Crystal & Space group & Theory & Remark & Result \\
\hline
amorphous Ge23Ga6Si9Te56Se6 & - & ML-r2SCAN+D3 & a learned potential made the glass & energy of formation per atom -0.03 eV/atom \\
AgMgPS4 & Pna21 & ML-DFT-HSE06 & - & estimated band gap Eg 3.46 eV \\
YB2 on InP(001) & - & ML-DFT-r2SCAN & - & interface energy per unit area 0.02 J/m² \\
RhSeF & No. 12 & ML-r2SCAN+rVV10 & - & me* 0.71 mₑ \\